ML-r2SCAN + SOC predicts that K2GeI2Br2 in I4/mmm has a linear-in-k valence-band spin-splitting parameter of 0.000 eV Å.

ML-r2SCAN + SOC gives Cs₂Ca₂US₆ in C2/m, No. 12 a linear-in-k valence-band spin-splitting parameter of 0.000 eV Å.